{"formula": "amorphous Sr49Ti28La12Si11 oxide", "xc": "ML-r²SCAN", "remark": "a learned potential made the glass", "per-atom formation energy [eV atom⁻¹]": -3.2}
{"formula": "a-Ga26Ge18S56 (at.%)", "xc": "ML-r2SCAN+D3", "remark": "a learned potential made the glass", "per-atom formation energy [eV atom⁻¹]": -0.5}
{"formula": "a-Al2O3–SiO2–SrO–TiO2 (27.4 mol% Al2O3, 43.3 mol% SiO2, 17.8 mol% SrO, 11.5 mol% TiO2)", "xc": "ML-r²SCAN", "remark": "a learned potential made the glass", "per-atom formation energy [eV atom⁻¹]": -3.1}
{"formula": "a-Ga38Si41Sb21 (at.%)", "xc": "ML-r2SCAN+D3", "remark": "a learned potential made the glass", "per-atom formation energy [eV atom⁻¹]": -0.3}
{"formula": "a-SiO2–TiO2 (62 mol% SiO2, 38 mol% TiO2)", "xc": "ML-r²SCAN", "remark": "a learned potential made the glass", "per-atom formation energy [eV atom⁻¹]": -2.9}
{"formula": "a-Ge14As32Se54 (at.%)", "xc": "ML-r2SCAN+D3", "remark": "a learned potential made the glass", "per-atom formation energy [eV atom⁻¹]": -0.1}
{"formula": "a-Ga16As21Te10S53 (at.%)", "xc": "ML-r2SCAN+D3", "remark": "a learned potential made the glass", "per-atom formation energy [eV atom⁻¹]": -0.3}
{"formula": "a-Sr0.4Si0.33Mg0.27O0.92N0.27", "xc": "ML-r²SCAN", "remark": "a learned potential made the glass", "per-atom formation energy [eV atom⁻¹]": -2.6}
{"formula": "a-Ta2O5–Al2O3 (87 mol% Ta2O5, 13 mol% Al2O3)", "xc": "ML-r²SCAN", "remark": "a learned potential made the glass", "per-atom formation energy [eV atom⁻¹]": -2.9}
{"formula": "a-Si0.52Al0.26Ta0.18Ti0.04O1.79N0.11", "xc": "ML-r²SCAN", "remark": "a learned potential made the glass", "per-atom formation energy [eV atom⁻¹]": -2.8}
{"formula": "a-Ge13As26Te61 (at.%)", "xc": "ML-r2SCAN+D3", "remark": "a learned potential made the glass", "per-atom formation energy [eV atom⁻¹]": 0.1}
{"formula": "amorphous Ta40Sb38La22 oxide", "xc": "ML-r²SCAN", "remark": "a learned potential made the glass", "per-atom formation energy [eV atom⁻¹]": -2.7}